Surrogate-model predictions

| Crystal | System | Method | Result |
|---|---|---|---|
| θ-Al2O3 | magnesium replacing an aluminum atom paired with a sodium interstitial | ML-HSE06 | binding energy (Fermi level at mid-gap) 0.76 eV |
| diamond | chromium on the carbon site beside arsenic at a carbon site | estimated HSE06 | binding energy for As_C(+1) + Cr_C(-1) → As_C–Cr_C(0) 1.9 eV |